To the reader: each result here is what a machine-learned model estimates the named functional would give, not a calculation or measurement. Some random noise has been added.

Note on aluminum at a substitutional site neighboring calcium at a substitutional site in diamond cubic Si (Fd-3m, no. 227): binding energy (positive if they attract) (between neutral defects) with surrogate HSE06 is 0.93 eV.
Within surrogate r2SCAN, the segregation energy (minimum dopant energy over interface sites minus its energy within the semiconductor) for the Pb/Si(110) interface with a substitutional antimony atom (remark: an idealized interface) comes to -1.4 eV.
With the surrogate HSE06 functional, the binding energy (positive if they attract) (between neutral defects) for a P-on-Ca substitution next to a F vacancy in Ca1 F2 (Fm-3m) works out to about 0.46 eV.
In this work, the work of separation after relaxation for Co(0001) on CrB-type VB(111) with 5.7 hydrogen atoms per square nanometre trapped beneath the film (remark: not checked against measurements) at the surrogate r2SCAN level is about 4.4 J m-2.
Turning to the Mo–Sc complex (Mo_{i}–Sc_{Mo}) in 2H-molybdenum disulfide (P6_3/mmc, #194), the surrogate HSE06 association energy (neutral defects, energy cost of separating the pair) amounts to about 1.2 eV.
For reference, the surrogate HSE06 pair binding energy for neutral defects (energy released on pairing) for a complex of Au in an interstitial position and substitutional O on the N site in alpha-gallium nitride is 1.81 eV.
The surrogate r2SCAN data give the solute segregation energy (energy with the dopant at its preferred interface site less that with it in the semiconductor) for magnesium on the Si sublattice located at the Si(100)/a-Y0.6B0.4O1.5 boundary (remark: an idealized interface; a learned potential made the glass) as about -0.9 eV.
Density functional theory with surrogate r2SCAN puts the bulk-to-interface segregation energy for chromium at an interstitial site at the interface of Rh on Si(111) (remark: an idealized interface) at -1.6 eV.
Using surrogate r2SCAN, we find that the interface segregation energy for one antimony atom in place of a host Ge atom at the plane of contact between ErAs and Ge(110) (remark: an idealized interface) is -1.61 eV.
The value we adopt for the surrogate HSE06 binding energy (positive if they attract) (between neutral defects) of a defect pair of substitutional hydrogen on the nitrogen site and substitutional tellurium on the nitrogen site in wurtzite AlN (P63mc) is 3.4 eV.
Next is an interface holding hydrogen impurities at 7.7e14 cm⁻² between Ni(001) and ZrO2(101) (tetragonal zirconia type) (remark: this method failed a lab check: a work of adhesion's change between two substrates), where surrogate r²SCAN+rVV10 puts the relaxed adhesion energy (work per area to split the interface, minimized over which surface keeps the impurity) at 1.1 J m-2.
For rhombohedral trifluoride-type AlF3(01-12) covered first with an amount of boron equivalent to 0.50 ML and then with Sn(100) (remark: this method failed a lab check: a work of adhesion's change between two substrates), we find the surrogate r²SCAN+rVV10 interfacial work of separation (both surfaces relaxed, impurity retained by the one that binds it more strongly) to be 0.3 J m-2.
Note that the surrogate HSE06 binding energy E_b (energy cost of separating the pair) for neutral pair from neutral constituents for a substitutional carbon atom adjacent to a substitutional iron atom in Si-I is 0.59 eV.
In the surrogate HSE06 description of Ta_Al–As_N in AlN, the binding energy (positive means attraction) for neutral pair from neutral constituents is 0.0 eV.
